# Predictions of a model fitted to DFT for materials that may not exist

According to ML-r²SCAN, the (121) face of PbGaSbO4 (P42/m, tetragonal) has an IP of 5.53 eV.